ML estimates.

| Crystal | Method | Remark | Work of separation [J/m²] |
|---|---|---|---|
| Ca-terminated calcium zirconate (010) covered by titanium aluminide (101) | ML-r²SCAN+rVV10 | this method failed a lab check | 1.38 |
| lithium fluoride (001) covered by rhodium (001) | ML-r²SCAN+rVV10 | this method failed a lab check | 0.46 |
| TiO2-terminated barium titanate (001) covered by AgMg (110) | ML-r²SCAN+rVV10 | this method failed a lab check | 1.48 |
| sodium chloride (110) covered by silver (001) | ML-r²SCAN+rVV10 | this method failed a lab check | 0.46 |